Estimated by a model fitted to DFT

compound & space group & case & method & remark & result \\
\hline
Ga2O3 & - & mobile interstitial Ta in the +2 charge state, β-phase & ML-r2SCAN & - & kinetic barrier to long-range diffusion 1.24 eV \\
InGaZnO4 & P2/m & Sn_Zn substitutional defect as a nearest neighbour of substitutional Zr on the Zn site, an ordered alloy & surrogate HSE06 & - & binding energy when E_F lies at the conduction band's bottom -0.18 eV \\
hexagonal La2O3 & - & 1NN complex of one Li atom in place of a host La atom with Fe at an interstitial site & ML-HSE06 & - & fixed-charge binding energy (q = +1) 2.1 eV \\
zinc-blende GaAs & - & Fe_Ga substitutional defect with the N_As substitutional defect as its nearest neighbour & ML-predicted HSE06 & shallow levels aren't counted & transition level above valence band (0/-1) 0.37 eV \\